Approximate values: calculated results with some random noise added.

Q: What is the approximate r2SCAN+rVV10 with HSE06 band edges hole barrier from the lower sheet into the upper for 1L-PdS₂/1L-MoTeSe (remark: this method failed a lab check: barrier for holes)? A: about 1.0 eV.
Approximate r²SCAN puts the migration barrier (along [0 1 0]) for interstitial zirconium (Zrᵢ) diffusion in θ-aluminum(III) oxide (+4 charge state) (remark: r2SCAN's barrier changed by +0.51 eV from the smaller supercell to the larger, so it may not be converged in the cell's size; In r2SCAN a form with the displaced host atom further from the guest, or the host further rearranged, lies up to 0.3 eV below the lowest compact form) at about 1.75 eV.
The value we adopt for the approximate PBE0 binding energy (positive if they attract) (Al_Si(-1) + B_Si(0) → Al_Si–B_Si(-1)) of an aluminum–boron defect pair (AlSi–BSi) in hafnon (hafnium(IV) silicate) (remark: Al_Si–B_Si can rearrange into a lower defect) is -0.03 eV.
This section concerns a largely disordered PtSc/amorphous Al₂O₃ gate stack, interfacial oxygen 2 nm⁻² (remark: a learned potential made the glass; doubtful), whose hole barrier in approximate r2SCAN with HSE06 band edges is 5.11 eV.
Question: For an aluminum–hydrogen defect pair (Al_Si–Hᵢ) in zircon-type ZrSiO₄, what is the transition level below conduction band (0/-2) in approximate HSE? Answer: about 0.82 eV.
Note on a boron–beryllium defect pair (BN–BeB) in hexagonal boron nitride (remark: B_N–Be_B(+3) may not be converged; B_N–Be_B(+1) may not be converged): transition level below conduction band (+3/+1) with approximate HSE is 4.25 eV.
Within the approximate PBE0 approximation, the binding energy (positive if they attract) (Mg_Hf(-2) + Si_Hf(-2) → Mg_Hf–Si_Hf(-4)) for a magnesium–silicon defect pair (MgHf–SiHf) in m-hafnium(IV) oxide (remark: some electrons of Mg_Hf–Si_Hf(-4) may be the host's own; Mg_Hf–Si_Hf(-4) may not be converged; some electrons of Si_Hf(-2) may be the host's own) takes the value -0.3 eV.
